Estimates for ideal, clean interfaces

Pt3Si(11-1) on Y2C(0001) / ML-estimated r2SCAN+rVV10 / ideal work of separation 3.84 J m⁻²
I4/mmm Rb2HgO2(001) on P42/mnm MgSb2O6(100) / ML-estimated r2SCAN+rVV10 / ideal work of separation 0.4 J m⁻²
Fm-3m Al(110) on Fm-3m Ag(110) / ML-estimated r2SCAN+rVV10 / ideal work of separation 2.34 J m⁻²
NbB2(0001) on tetragonal PbTiO3(100) / ML-estimated r2SCAN+rVV10 (remark: this method failed a lab check: work of separation) / ideal work of separation 2.9 J m⁻²
Bi(0001) on TaB(001) / ML-estimated r2SCAN+rVV10 / ideal work of separation 1.66 J m⁻²
Pt2Si3(10-10) on Au(100) / ML-estimated r2SCAN+rVV10 / ideal work of separation 2.37 J m⁻²
ZrPtGe(001) on Ti(0001) / ML-estimated r2SCAN+rVV10 / ideal work of separation 4.45 J m⁻²
PtCoO2(0001) on MgPd(111) / ML-estimated r2SCAN+rVV10 / ideal work of separation 4.23 J m⁻²
TiAl(101) on YTaO4(010) / ML-estimated r2SCAN+rVV10 (remark: this method failed a lab check: a work of adhesion's change between two substrates) / ideal work of separation 1.43 J m⁻²
AgAlO2(10-10) on Ba2ZrO4(001) / ML-estimated r2SCAN+rVV10 / ideal work of separation 0.61 J m⁻²
HfN(100) on Sc3InN(100) / ML-estimated r2SCAN+rVV10 / ideal work of separation 3.74 J m⁻²
Pt3Si(11-1) on La4Ti3O12(01-12) / ML-estimated r2SCAN+rVV10 (remark: this method failed a lab check: work of separation) / ideal work of separation 1.9 J m⁻²
NbIr(101) on Cu(111) / ML-estimated r2SCAN+rVV10 / ideal work of separation 3.61 J m⁻²
CoGa3(001) on AgScO2(01-12) / ML-estimated r2SCAN+rVV10 (remark: this method failed a lab check: work of separation) / ideal work of separation 1.48 J m⁻²
In(101) on NaF(110) / ML-estimated r2SCAN+rVV10 (remark: this method failed a lab check: a work of adhesion's change between two substrates) / ideal work of separation 0.44 J m⁻²
P63/mmc PtSb(10-10) on I41/a SrMoO4(001) / ML-estimated r2SCAN+rVV10 (remark: this method failed a lab check: work of separation) / ideal work of separation 0.28 J m⁻²